# ML estimates for materials that may not exist (not calculations)

* Ba15Br2IO36P9 (P1): ML-HSE06 hybrid DFT ε_inf 2.92
* (105) Pt4Rh3 surface (I4/mmm): ML-r2SCAN meta-GGA work function φ 5.37 eV